Approximate values from a learned model for real and hypothetical materials (not simulated directly).

## Ag2P7 (space group C2/m), migration of the Ag vacancy, ion charge: 2, path: the easiest
ML-r2SCAN on a learned potential's paths results
activation energy for migration: 0.73 eV

## NaCu7Ga8O16 (space group C2/m), Ga interstitial migration, ion charge: 2, path: the easiest
ML-r2SCAN on a learned potential's paths results
activation energy for migration: 0.74 eV

## Sc5AgIn4 (space group P4/mmm), Sc interstitial migration, path: the easiest
ML-r2SCAN on a learned potential's paths results
activation energy for migration: 0.44 eV

## triclinic NiV2O6, migration of the O vacancy, ion charge: -2, path: the easiest
ML-r2SCAN on a learned potential's paths results
activation energy for migration: 0.67 eV

## SnB7Se8 (space group C222), migration of the Se vacancy, ion charge: -2, path: the easiest
ML-r2SCAN+rVV10 on a learned potential's paths results
activation energy for migration: 1.65 eV

## Cs2PtCl4 (space group P4/mmm), migration of the Cs vacancy, ion charge: 1, path: the easiest
ML-r2SCAN+rVV10 on a learned potential's paths results
activation energy for migration: 0.57 eV

## LaAlO3 (space group Pm-3m), O migration by the vacancy mechanism, charge: -2, path: the easiest
ML-HSE06 on a learned potential's paths results
activation energy for migration: 0.58 eV

## TaNb2VTe8 (space group P-1), migration of the Te vacancy, path: the easiest
ML-r2SCAN on a learned potential's paths results
activation energy for migration: 1.16 eV

## Cu2HgGa (space group P4/nmm), Ga interstitial migration, path: the easiest
ML-r2SCAN on a learned potential's paths results
activation energy for migration: 0.23 eV

## Mg2HgZnS4 (space group I-4), migration of the S vacancy, ion charge: -2, path: the easiest
ML-r2SCAN+rVV10 on a learned potential's paths results
activation energy for migration: 1.10 eV

## Zn3Ga10Hg2Te20 (space group P212121), Te interstitial migration, path: the easiest
ML-r2SCAN+rVV10 on a learned potential's paths results
activation energy for migration: 0.35 eV

## Ag14AuZn (space group Amm2), Au interstitial migration, path: the easiest
ML-r2SCAN on a learned potential's paths results
activation energy for migration: 0.37 eV

## CsBaNpO4 (space group I4mm), migration of the Cs vacancy, ion charge: 2, path: the easiest
ML-r2SCAN on a learned potential's paths results
activation energy for migration: 0.89 eV

## Sr2IrBiN (space group P4/mmm), migration of the N vacancy, path: the easiest
ML-r2SCAN on a learned potential's paths results
activation energy for migration: 1.71 eV

## PdTe (space group P63/mmc), migration of the Pd vacancy, path: the easiest
ML-r2SCAN on a learned potential's paths results
activation energy for migration: 0.65 eV

## MoGaGe (space group P4/nmm), Ga migration by the interstitial mechanism, path: the easiest
ML-r2SCAN on a learned potential's paths results
activation energy for migration: 0.46 eV

## Sn7GeSe8 (space group P21), migration of the Sn vacancy, ion charge: 2, path: the easiest
ML-r2SCAN+rVV10 on a learned potential's paths results
activation energy for migration: 0.92 eV

## ScY3Te6 (space group P21/m), Te interstitial migration, path: the easiest
ML-r2SCAN+rVV10 on a learned potential's paths results
activation energy for migration: 0.40 eV

## Nb8CdIn7Si8 (space group Pc), Si interstitial migration, path: the easiest
ML-r2SCAN on a learned potential's paths results
activation energy for migration: 0.86 eV

## Ga2O3 (space group R-3c), migration of the O vacancy, ion charge: -2, path: the easiest
ML-r2SCAN on a learned potential's paths results
activation energy for migration: 1.43 eV

## La7SiOs (space group P63/mmc), La interstitial migration, path: the easiest
ML-r2SCAN on a learned potential's paths results
activation energy for migration: 0.30 eV

## Sr2Sn6Ge2B3As7 (space group Pnma), As interstitial migration, path: the easiest
ML-HSE06 on a learned potential's paths results
activation energy for migration: 0.57 eV

## KTmS2 (space group R-3m), Tm migration by the interstitial mechanism, charge: 2, path: the easiest
ML-r2SCAN+rVV10 on a learned potential's paths results
activation energy for migration: 1.62 eV

## AgUO4 (space group Cmmm), O migration by the vacancy mechanism, charge: -2, path: the easiest
ML-HSE06 on a learned potential's paths results
activation energy for migration: 0.63 eV